Neural-network predictions.

ML-DFT (r2SCAN) run on Cd₂I₂Te(01-12) [#166] finished: ionisation energy = 5.88 eV
ML-DFT (r2SCAN) run on BeLiN₁₆Sc₂Ti₃V₇ [#82] finished: formation energy from the elements = -1.38 eV/atom
ML-DFT (r2SCAN) run on Ru₂S₃Se [#4] finished: elastic shear modulus = 119 GPa
ML-r²SCAN+rVV10 run on monolayer GaS on AuIn2(111) finished: W_ad (unrelaxed) = 0.28 J/m2
ML-HSE06 with spin–orbit coupling run on InP/HgₓMg₁₋ₓSe (x = 0.25) on InP(001) (remark: this method failed a lab check) finished: conduction-band edge of Hg₀.₂₅Mg₀.₇₅Se above that of InP = 0.08 eV
ML-DFT (r2SCAN) run on La dissolved in Ag at 400 K finished: free energy of solute segregation to grain boundaries = -1.00 eV
ML-DFT (r2SCAN) run on amorphous Ni₀.₈₇Bi₀.₀₈B₀.₀₅ (remark: a learned potential made the glass; the modulus is about 15% above a fully relaxed glass's) finished: modulus of elasticity in tension = 100 GPa
ML-r²SCAN+rVV10 run on amorphous Si43Sb10As4Te43 (remark: a learned potential made the glass) finished: modulus of elasticity in tension = 29.3 GPa
ML-DFT (r2SCAN) run on SiGe (001)/Mo₃Ge interface finished: interfacial energy σ = 1.32 J/m2
ML-DFT (r2SCAN) run on BaGaLaO₄ [#198] finished: bulk modulus = 97 GPa
ML-HSE06 with spin–orbit coupling run on Ge/Si₀.₈₁₂₅Ge₀.₁₂₅Sn₀.₀₆₂₅ on Si(001) (remark: this method failed a lab check) finished: valence-band edge of Ge above that of Si₀.₈₁₂₅Ge₀.₁₂₅Sn₀.₀₆₂₅ = 0.67 eV
ML-r²SCAN+rVV10 with HSE06 band edges run on TaS₂/1L-Bi₂Te₃ (remark: this method failed a lab check) finished: Schottky barrier Φ_n = 0.51 eV
ML-DFT (r2SCAN) run on CuPd₃Pt₅Sc₉ [#111] finished: elastic shear modulus = 41.0 GPa
ML-DFT (r2SCAN) run on InNiRhTi [#216] finished: bulk modulus = 177 GPa
ML-DFT (r2SCAN) run on Ge₂MgRh [#63] finished: estimated band-gap energy = 0.00 eV
ML-DFT (r2SCAN) run on Sr3Ag6Zn5 [Immm], (010) surface finished: γ_surf = 0.80 J/m2